Surrogate-model predictions

With estimated r2SCAN+rVV10, we obtain for the Sr-ended SrZrO3(010)/Os(0001) interface (remark: this method failed a lab check: a work of adhesion's change between two substrates) a work of interfacial separation per unit area of 0.99 J m⁻².

Calculations on LaInO3(001) with a VTc(110) overlayer with estimated r2SCAN+rVV10 (remark: this method failed a lab check: work of separation) yield an interface separation energy of 2.98 J m⁻².

Calculations on Hf2Te(001) with a LaPd3(100) overlayer with estimated r2SCAN+rVV10 yield an interface separation energy of 2.27 J m⁻².

Calculations on Ta2Se(001) with a Cu3Ge(001) overlayer with estimated r2SCAN+rVV10 yield an interface separation energy of 0.79 J m⁻².

With estimated r2SCAN+rVV10, we obtain for RuAl(110) on OsB2(110) (ruthenium diboride structure) (remark: this method has passed no lab check, and failed one on pairs that react) a work of interfacial separation per unit area of 4.34 J m⁻².

Calculations on NbTe4(100) with a body-centered cubic W(100) overlayer with estimated r2SCAN+rVV10 yield an interface separation energy of 2.62 J m⁻².

With estimated r2SCAN+rVV10, we obtain for Pt(100) with an YCo5(10-10) overlayer an interface separation energy of 4.38 J m⁻².

With estimated r2SCAN+rVV10, we obtain for In(110) with a K(110) overlayer an interface separation energy of 0.78 J m⁻².

With estimated r2SCAN+rVV10, we obtain for P6/mmm SrPd5(11-21) on Cmc21 Si2N2O(110) (remark: this method failed a lab check: work of separation) an interface separation energy of 2.3 J m⁻².

With estimated r2SCAN+rVV10, we obtain for LaOBr(001) with a MnIr(110) overlayer (remark: this method failed a lab check: work of separation) an interface separation energy of 0.52 J m⁻².

With estimated r2SCAN+rVV10, we obtain for TaRu(110) with an Os(10-11) overlayer an interface separation energy of 6.16 J m⁻².

Calculations on Pm-3m Fe4N(100) on Pbca ZnAs(100) with estimated r2SCAN+rVV10 (remark: this method failed a lab check: work of separation) yield an interface separation energy of 2.71 J m⁻².